{"compound": "Mn5Ni6Zn", "space_group": "P4mm", "method": "ML-DFT-r2SCAN", "plasma frequency [eV]": 4.4}